Values estimated by a neural network (not simulated directly):

[ML-r²SCAN+rVV10] Fm-3m YH2(111) on Ia-3 Y2S3(100), fit 2 (remark: this method failed a lab check): work of interfacial separation = 0.85 J m⁻²
[ML-r²SCAN] Ca9La6Al7Ir3 in Pmmn: rigidity modulus = 23.2 GPa
[ML-r²SCAN] TiCr6Ge18Rh2 in #21, single Cr ↔ Ti site swap, charge: 0: E_f (close antisite pair) = 0.27 eV
[ML-r²SCAN] Al3VSiBiMo4 in #216: estimated electronic band gap = 0.00 eV
[ML-r²SCAN] CaAu5/AlGaAs2(001) interface: γ_int = 0.19 J m⁻²
[ML-HSE] amorphous Ga22Ta9Ge14Se55 (at.%) (remark: a learned potential made the glass): estimated Eg (without band tails) = 2.26 eV
[ML-HSE06+SOC] Zn0.6875Cd0.3125Se/GaAs0.625P0.375 on Zn0.8125Cd0.1875Se0.5625Te0.4375(001) (remark: this method failed a lab check): ΔEv (first layer relative to the second layer) = -0.84 eV
[ML-r²SCAN+rVV10] amorphous Ga17Sb22Te47Se14 (remark: a learned potential made the glass): modulus of elasticity = 22.9 GPa